Pb₃Se₂S (P1)
functional: ML-r2SCAN+rVV10 shifted to the HSE06 gap
ideal PCE at 0.5 μm absorber thickness (direct transitions only): 23.8 %